* Fe2Th7O6 in C2/m: ML-r²SCAN ρ(300 K) 91 uOhm cm
* a-Se0.35Ba0.26Al0.26Te0.13: ML-r²SCAN (remark: a learned potential made the glass) DC dielectric constant 14
* Ca (001) coating on Al-terminated LiAlO2 (101): ML-r2SCAN+rVV10 with HSE06 band edges ΦBn 1.8 eV
* hexagonal Ti (10-11)/cubic BAs (110) stack: ML-r2SCAN+rVV10 with HSE06 band edges (remark: this method failed a lab check) ΦBn 1.1 eV
* ZrOs/β-Ga2O3 (100) metal-semiconductor junction: ML-r²SCAN energy per unit interface area -1.9 J/m2
* Ti5Si3/AlGaN2 (10-10) metal-semiconductor junction: ML-r2SCAN with HSE06 band edges (remark: this method failed a lab check) ΦBn 1.5 eV
* Y3ZrN4 in Cmmm: ML-r²SCAN formation energy from the elements -2.0 eV per atom
* LaCe3Sb12Se6S18 in P21/m: ML-r2SCAN+rVV10 effective mass of a hole (m*h) 19 m_e
* amorphous Al69Si22La9 oxide: an ML model of a learned potential mass density 3.2 g cm⁻³
* monolayer WSi2N4/Nb (110): ML-r2SCAN+rVV10 with HSE06 band edges (remark: this method failed a lab check) ΦBn 0.5 eV
* a-W0.67Nb0.33O2.84: ML-r2SCAN+rVV10 (remark: a learned potential made the glass) mass density 4.8 g cm⁻³
* Pr2PNbO8 in C2: ML-HSE (remark: 4f levels left out) predicted VBM–CBM gap 5.2 eV
* Ca3YGa4 in P4/mmm: ML-r²SCAN formation energy from the elements -0.5 eV per atom
* Ni4Si3B(1 1 0) surface in Pm: ML-r²SCAN E_vac − EF 4.8 eV
* HgAlAsS in R3m: ML-r2SCAN, quasi-harmonic to first order αV/3 at 300 K (r2SCAN) 5 ppm/°C
* Ra7Sr7La2Zr14O45 in P-1: ML-DD-r2SCANH with spin-orbit coupling predicted VBM–CBM gap 5.7 eV